Estimates, from a fitted model

For each compound: ML-estimated band gap [eV]; ML-estimated heat conductivity [W/(m K)]; ML-estimated Debye temperature Θ_D [K]
Cu₀.₀₈S₃Sb₁.₉₂ = 1.52 1.15 214
Bi₀.₈Sb₁.₂Te₂S = 0.32 0.76 179
SrEr2N4 = 1.35 3.49 384
Y2NiPtO6 = 2.09 3.61 423
AlHO₄Sr₃ = 5.33 1.86 434
Lu₂Zr₂O₇ (lutetium zirconium oxide) = 4.74 1.83 500
Lu3Al9Zn2S20 = 3.31 1.80 350
BrCs₂HO = 4.69 0.63 124
BiFe₂O₁₂P₃ (P6₃/m, #176) = 2.50 3.40 439
AgAlS₀.₆Se₁.₄ (I4̄2d, #122) = 2.77 0.60 225
ClH₃N₂O₆Se = 3.71 1.26 238
CeZn₃N₃ (cerium zinc nitride) = 1.46 4.85 433
Bi11(ZnO15)2 = 2.01 3.24 288
Ge₃Rb₂Se₈Zn (P2₁2₁2₁, #19) = 2.24 0.71 172
V₁.₉₆P₀.₀₄O₅ = 2.20 3.73 453
As₂Hg₃I₃Na = 1.75 0.365 123
NiV₂S₄ (nickel vanadium sulfide) = 0.20 3.12 397
ErCrHO5 = 2.51 2.34 372
Li₂S₀.₃Te₀.₇ = 3.20 3.91 327
Mn₀.₀₈Zn₀.₉₂Ga₂Se₄ (manganese zinc gallium selenide) = 2.42 3.32 255
Ba3B1.68Sb0.32S6 = 2.93 0.84 222
In₂PbSe₆Si = 1.79 0.53 178
BiPSSe₂ = 1.08 0.87 183
PbAu(IO3)5 = 2.42 1.07 203